Estimates, from a fitted model

For each compound: ML-estimated band-gap energy [electron volts]; ML-estimated Debye temperature Θ_D [kelvin]; ML-estimated thermal conductivity [W/m·K]
NaSb4N7 2.00 310 6.2
aluminum monotelluride (AlTe) 2.08 200 7.9
Pb0.24Sr0.76Se (Fm-3m) 1.79 220 1.4
BaSe0.97S0.03O4 (No. 62) 5.32 280 2.0
CsEu4In15As6Se18 1.48 180 1.0
TlCo3Sb2Br3 1.16 180 1.5
Sr0.06Ca0.94Ti4Cu3O12 1.61 640 3.2
Bi3BWO9 (No. 173) 2.90 280 1.2
Zn0.43Mn0.57Ga2Se4 2.45 240 1.9
Ge0.24Sn0.76S 1.28 230 0.9
AlTa(MoO4)2 1.12 590 3.9
NaFe3(ClO2)2 2.01 330 5.4
Fe0.2In1.8O3 2.96 420 5.7
ZnFe2S4 0.71 340 4.7
P2O1.5S3.5 3.74 220 3.1
MnZn(SiN2)2 3.78 690 12